Li2PtCl6 in No. 225 / ML-r²SCAN+rVV10 (remark: without LO-TO splitting) / top zone-centre optical mode: 372 cm^-1
Tl2Ti2O7 in P21/c / ML-r²SCAN (remark: without LO-TO splitting) / top zone-centre optical mode: 856 cm^-1
FeMoF6 in No. 164 / ML-r²SCAN+U (remark: without LO-TO splitting) / top zone-centre optical mode: 618 cm^-1
Ca4BeSe5 in P31m / ML-r²SCAN+rVV10 (remark: without LO-TO splitting) / top zone-centre optical mode: 465 cm^-1